# Surrogate-model predictions for real and hypothetical materials (not first-principles results)

We ran ML-r²SCAN with HSE06's shift on a-Sn<sub>0.68</sub>Al<sub>0.32</sub>O<sub>1.84</sub> (remark: a learned potential made the glass; this method failed a lab check) and found that its estimated optical band gap E<sub>g</sub> from the Tauc plot is 2.71 eV.
When a-Sr<sub>0.45</sub>Pb<sub>0.41</sub>Si<sub>0.14</sub>O<sub>1.14</sub> is calculated with ML-r²SCAN with HSE06's shift (remark: a learned potential made the glass; this method failed a lab check), the estimated optical band gap E<sub>g</sub> from the Tauc plot is 2.91 eV.
We ran ML-r²SCAN with HSE06's shift on a-Si<sub>0.55</sub>B<sub>0.34</sub>Ga<sub>0.11</sub>O<sub>1.78</sub> (remark: a learned potential made the glass; this method failed a lab check) and found that its estimated optical band gap E<sub>g</sub> from the Tauc plot is 6.52 eV.
We ran ML-r²SCAN with HSE06's shift on a-B<sub>0.71</sub>Hf<sub>0.29</sub>O<sub>1.65</sub> (remark: a learned potential made the glass; this method failed a lab check) and found that its estimated optical band gap E<sub>g</sub> from the Tauc plot is 6.31 eV.
When a-Ge<sub>0.04</sub>As<sub>0.41</sub>Se<sub>0.55</sub> is calculated with ML-r²SCAN with HSE06's shift (remark: a learned potential made the glass; this method failed a lab check), the estimated optical band gap E<sub>g</sub> from the Tauc plot is 1.54 eV.
When a-W<sub>0.79</sub>Zr<sub>0.21</sub>O<sub>2.79</sub> is calculated with ML-r²SCAN with HSE06's shift (remark: a learned potential made the glass; this method failed a lab check), the estimated optical band gap E<sub>g</sub> from the Tauc plot is 4.09 eV.
We ran ML-r²SCAN with HSE06's shift on a-Ga<sub>0.23</sub>Ge<sub>0.24</sub>As<sub>0.04</sub>Se<sub>0.49</sub> (remark: a learned potential made the glass; this method failed a lab check) and found that its estimated optical band gap E<sub>g</sub> from the Tauc plot is 1.21 eV.
We ran ML-r²SCAN with HSE06's shift on amorphous Zn54La46 oxynitride with 49% N (remark: a learned potential made the glass; this method failed a lab check) and found that its estimated optical band gap E<sub>g</sub> from the Tauc plot is 2.53 eV.
When a-Zr<sub>0.78</sub>Hf<sub>0.11</sub>Nb<sub>0.11</sub>O<sub>2.06</sub> is calculated with ML-r²SCAN with HSE06's shift (remark: a learned potential made the glass; this method failed a lab check), the estimated optical band gap E<sub>g</sub> from the Tauc plot is 4.57 eV.
When a-Y<sub>0.43</sub>P<sub>0.35</sub>Ta<sub>0.22</sub>O<sub>2.07</sub> is calculated with ML-r²SCAN with HSE06's shift (remark: a learned potential made the glass; this method failed a lab check), the estimated optical band gap E<sub>g</sub> from the Tauc plot is 5.36 eV.
When amorphous silicon yttrium oxynitride (Y/(Si+Y) = 0.05, N/(N+O) = 0.52) is calculated with ML-r²SCAN with HSE06's shift (remark: a learned potential made the glass; this method failed a lab check), the estimated optical band gap E<sub>g</sub> from the Tauc plot is 4.88 eV.
When amorphous silicon calcium zirconium oxynitride (Ca/(Si+Ca+Zr) = 0.25, Zr/(Si+Ca+Zr) = 0.07, N/(N+O) = 0.58) is calculated with ML-r²SCAN with HSE06's shift (remark: a learned potential made the glass; this method failed a lab check), the estimated optical band gap E<sub>g</sub> from the Tauc plot is 3.96 eV.